Estimates, from a fitted model

Columns: ML-estimated static dielectric constant; ML-estimated energy of formation [eV/atom]; ML-estimated band-gap energy [eV]; ML-estimated Debye characteristic temperature [kelvins]; ML-estimated atomic volume Ω [Å³]
NaAl(GeO3)2, 8.6 -2.42 5.8 579 10.94
Zn2Si, 20.3 -0.06 0.9 413 17.36
Ca3NiO4 (space group Fm-3m), 12.2 -2.75 3.6 580 12.52
Cu2VO7As, 8.7 -1.51 2.5 375 12.44
CdK2S2O8, 7.8 -1.89 5.7 342 13.92
Ca2HfO6Zr, 30.3 -3.70 5.4 540 12.83
CaTiGe3O9, 13.4 -2.45 3.9 486 12.75
TiNbYO6, 25.2 -3.37 3.6 522 11.96
Na3V3Zn5I4O24, 9.2 -1.58 3.2 304 13.99
K2SrSe2O8, 9.3 -1.78 5.0 309 15.53
WZn3La4O12, 29.5 -2.94 3.5 386 12.85
Ru3Ni3CCl21, 4.79 -0.73 1.8 178 23.5
Eu3W(ClSe2)3, 12.8 -1.61 1.3 180 25.2
Ta4CaBa4S15, 34.3 -1.68 1.7 239 24.2
Nb2MgNa6S9, 11.3 -1.34 2.6 280 21.9
tetragonal Ba2TbNb0.4Ta0.6La0.018O6.036 (space group I4/m), 35.7 -3.45 3.9 395 15.26
SmZrTaO6, 30.1 -3.59 4.3 455 12.93
Pb5Ta4S15, 54 -0.85 1.0 200 22.7
LaTaTiSiO8, 34.6 -3.33 3.6 455 13.01
ZnNa2F4, 7.0 -2.88 7.7 383 12.51
Nd3ONS2, 18.7 -2.59 2.4 289 20.7
HoFe0.8Mn0.2O3, 24.5 -2.90 1.8 461 11.37
KTi3S6 (space group P-31c), 22.9 -1.53 0.68 285 22.1
rhombohedral Tl3As0.96Sb0.04Se3 (space group R3m), 26.9 -0.32 1.3 103 28.6